## strontium iron gallium oxide Sr<sub>6</sub>Fe<sub>2</sub>Ga<sub>12</sub>O<sub>27</sub> [R3, No. 146]
ML-DFT-r2SCAN results
n-type DOS effective mass: 13.9 mₑ